All results below come from a machine-learned surrogate that estimates what the named method would give; none is a calculation or measurement. Some random noise has been added.

For a system consisting of the Li_Zn–P_Zn pair in cubic ZnSe, the estimated hybrid DFT (HSE06) association energy (isolated defects minus complex) for neutral pair from neutral constituents is 3.07 eV.
Density functional theory with estimated hybrid DFT (HSE06) puts the E$_{bind}$ for neutral defects (energy cost of separating the pair) for substitutional Se on the O site neighboring interstitial Ta in monoclinic HfZrO$_4$ (Pc, monoclinic, an ordered alloy) at 0.8 eV.
Note that the estimated hybrid DFT (HSE06) complex binding energy for neutral pair from neutral constituents (positive = bound) for a nearest-neighbor As_{O}–Cl_{i} pair in A-La2O3 is 0.8 eV.
Applied to the TiN(001)/WSi₂(001) boundary decorated with 4.9 atoms/nm² of N (remark: this method has passed no lab check, and failed one on pairs that react), estimated r2SCAN+rVV10 gives the relaxed separation work (lower of the values for leaving the impurity on the film or on the substrate) as 2.02 J/m².
In the estimated DFT (r2SCAN) description of a substitutional Se atom at the interface that SiGe(110) forms with Li (remark: an idealized interface), the dopant segregation energy is -1.74 eV.
The predicted complex binding energy (neutral pair from neutral constituents, > 0 is attractive) for the H-vacancy pair (H_{i}–V_{Se}) in cubic zinc monoselenide, using estimated hybrid DFT (HSE06), is 2.9 eV.
Based on estimated hybrid DFT (HSE06), the binding energy (positive if they attract) (between neutral defects) for a pair made of a substitutional Co impurity at the Si site and interstitial Cr in zinc-blende Si0.5Ge0.5 (F-43m, ordered alloy) is estimated at about 2.1 eV.
For the Sb(0001)/PdCoO₂(01-12) junction incorporating 5.8 atoms/nm² of Cl (remark: not checked against measurements), the estimated DFT (r2SCAN) interfacial work of separation (both surfaces relaxed, impurity retained by the one that binds it more strongly) is 0.6 J/m².
Note on the carbon-carbon pair (C_i–C_i) in diamond-cubic Ge: binding energy (positive if they attract) (between neutral defects) with estimated hybrid DFT (HSE06) is about 2.59 eV.
With exchange and correlation described by estimated DFT (r2SCAN), the interface segregation energy (lowest-energy interface site minus semiconductor bulk site) for Ge substituting for Si placed at the YGe-on-Si(001) interface (remark: an idealized interface) is -0.2 eV.
The complex binding energy for neutral pair from neutral constituents (positive means attraction) that estimated hybrid DFT (HSE06) assigns to C-site S next to Si-site Ga in 4H-SiC is 4.0 eV.
The segregation energy (final minus initial energy as the dopant leaves the semiconductor interior for the best interface site) that estimated DFT (r2SCAN) assigns to one S atom in place of a host Si atom at the plane of contact between PtSn₄ (relaxed from COD 1522862) and Si(110) (remark: an idealized interface) is -2.5 eV.
Here the binding energy (positive if they attract) (between neutral defects) for Fe on Ce's site next to Ga on Ce's site in ceria (CeO2) (Fm-3m) is given by estimated hybrid DFT (HSE06) as 1.14 eV.
Checked the estimated hybrid DFT (HSE06) pair binding energy (> 0 is attractive) for neutral defects for the titanium-nickel pair (Ti_i–Ni_i) in zinc-blende ZnTe and got 1.16 eV.
